Approximate values from a learned model for real and hypothetical materials (not calculations)

We ran ML-r2SCAN on an isolated Co impurity in gold (Au) and found that its ΔH<sub>sol</sub> (elemental solute reference) is 0.64 eV.

When tetragonal GeO<sub>2</sub> (100) with a GaAs (110) overlayer is calculated with ML-r²SCAN+rVV10 with HSE06 band edges, the valence-band offset (film minus the substrate) is 3.42 eV.

When CuPt<sub>9</sub>Rh<sub>6</sub>Pb<sub>2</sub>O<sub>20</sub>(01-12) (R-3m, no. 166) is calculated with ML-RPBE, the energy of hydrogen adsorption with the revised Perdew–Burke–Ernzerhof (RPBE) functional is -0.65 eV.

We ran ML-r2SCAN on NbAl<sub>4</sub>V<sub>3</sub>O<sub>16</sub> (P2<sub>1</sub>/c, no. 14) and found that its bulk modulus B is 158 GPa.

We ran ML-r2SCAN on Cr<sub>2</sub>TlC (P6<sub>3</sub>/mmc, no. 194) (remark: without LO-TO splitting) and found that its highest-frequency Γ mode without LO–TO splitting is 633 1/cm.

When Ba<sub>2</sub>Ag<sub>6</sub>AuZn (C2/m, no. 12) is calculated with ML-r2SCAN, the predicted VBM–CBM gap is 0.00 eV.

When the (112) surface of V4Ru5Zn (P4/mmm) is calculated with ML-r2SCAN, the WF is 4.29 eV.

When TlF<sub>3</sub> (101) with a CuAlSe<sub>2</sub> (101) overlayer is calculated with ML-r²SCAN+rVV10 with HSE06 band edges, the valence-band offset (film minus the substrate) is 3.37 eV.

When BaLi<sub>2</sub>SnS<sub>4</sub> (I222, no. 23) is calculated with ML-r²SCAN+rVV10, the electron effective mass m* is 0.65 m0.

We ran ML-HSE06+SOC on In0.3125Ga0.6875As/In0.125Al0.875P on GaAs0.75Sb0.25(001) (remark: this method failed a lab check) and found that its conduction-band offset (second layer minus the first layer) is 0.21 eV.

When RbZn2Al7V2O18 (R-3m) is calculated with ML-HSE06, the predicted VBM–CBM gap is 4.45 eV.

When a-Te<sub>31</sub>Sb<sub>24</sub>Se<sub>23</sub>Ge<sub>22</sub> is calculated with ML-r2SCAN (remark: a learned potential made the glass), the static dielectric constant is 32.0.

When Ta<sub>3</sub>Se<sub>2</sub>(0001) (P-3m1, no. 164) is calculated with ML-rev-vdW-DF2, the surface energy is 0.18 J/m2.

We ran ML-r²SCAN+rVV10 on C2/m Nb2Se(100) on F-43m CdS(110) (remark: this method failed a lab check) and found that its work of separation W<sub>sep</sub> is 0.99 J/m2.

We ran ML-r²SCAN+rVV10 on a-S<sub>76</sub>Te<sub>17</sub>Ge<sub>7</sub> (remark: a learned potential made the glass) and found that its Young's modulus E is 12.6 GPa.

When SiO<sub>2</sub>/HfO<sub>2</sub> (amorphous, oxide dipole layer with Po/Tc = 75/25) is calculated with ML-r2SCAN (remark: a learned potential made the glass; this method failed a lab check; the HfO2 is largely crystalline), the threshold voltage shift ΔV<sub>th</sub> is -0.753 V.

We ran an ML model of a dielectric-dependent hybrid+SOC on the junction between BaTiO3 and Sr0.5Pb0.5Sn0.75Ti0.25O3, (001) orientation, at the in-plane lattice constant of BiAl0.75Ga0.25O3 (remark: this method failed a lab check) and found that its conduction-band offset (second layer minus the first layer) is 1.25 eV.

We ran ML-r2SCAN on a-HfO<sub>2</sub>-SiO<sub>2</sub>-TiO<sub>2</sub> (molar ratio 56:23:21) (remark: a learned potential made the glass) and found that its static dielectric constant is 15.3.

When In (101) on orthorhombic perovskite-type YAlO<sub>3</sub> (001) is calculated with ML-r²SCAN+rVV10 with HSE06 band edges, the E<sub>c</sub> − E<sub>F</sub> at the interface is 3.24 eV.

We ran ML-PBEsol on Nb<sub>6</sub>TaAu(110) (Pm-3, no. 200) and found that its surface energy is 2.75 J/m2.

When a missing O atom in Zr<sub>2</sub>OSe<sub>3</sub> (P-3m1, no. 164) is calculated with ML-HSE06 (remark: further charges may be stable), the (-/0) level relative to the valence band maximum is 1.31 eV.

When YRu<sub>2</sub>P<sub>2</sub>(105) (I4/mmm, no. 139) is calculated with ML-r2SCAN, the WF is 3.63 eV.

When a-In<sub>2</sub>O<sub>3</sub>-Ga<sub>2</sub>O<sub>3</sub>-SnO<sub>2</sub> (34.6 mol% In<sub>2</sub>O<sub>3</sub> and 22.8 mol% Ga<sub>2</sub>O<sub>3</sub>, balance SnO<sub>2</sub>) is calculated with ML-r2SCAN (remark: a learned potential made the glass), the static dielectric constant is 14.7.

We ran ML-r²SCAN+rVV10 with HSE06 band edges on a missing Rb atom in RbNaTe (Pnma, no. 62) (in the growth limit that most favours this defect) (remark: further charges may be stable) and found that its formation energy with the Fermi level at midgap is 0.22 eV.

When Sr<sub>6</sub>CaMgO<sub>8</sub> (P2<sub>1</sub>, no. 4) is calculated with ML-HSE06, the predicted VBM–CBM gap is 4.84 eV.

We ran ML-r²SCAN+rVV10 on Gd<sub>3</sub>InO<sub>6</sub> (Ia-3, no. 206) and found that its modulus of rigidity (G) is 55 GPa.

We ran ML-r²SCAN+U and HSE06 on F2MnO3W (P-1, #2) and found that its high-frequency dielectric constant is 3.44.

When SrCaGeHS<sub>5</sub> (I-4m2, no. 119) is calculated with ML-r²SCAN+rVV10, the predicted VBM–CBM gap is 1.24 eV.

When an isolated In impurity in niobium (Nb) is calculated with ML-r2SCAN, the ΔH<sub>sol</sub> (elemental solute reference) is -0.33 eV.

When the (11-2) surface plane of SrPdO<sub>2</sub>(O<sub>2</sub>) (P2<sub>1</sub>/m, no. 11) is calculated with ML-r2SCAN, the surface energy is 0.61 J/m2.

When a Ho atom occupying a Cd lattice site in Cd<sub>3</sub>BeSe<sub>4</sub> (P-43m, no. 215) is calculated with ML-r²SCAN+rVV10 with HSE06 band edges (remark: further charges may be stable; 4f levels left out), the (0/+) level relative to the valence band maximum is 2.09 eV.

When GaAs0.625P0.375/AlAs on AlAs0.25P0.75(001) is calculated with ML-HSE06+SOC (remark: this method failed a lab check), the conduction-band offset (second layer minus the first layer) is -0.48 eV.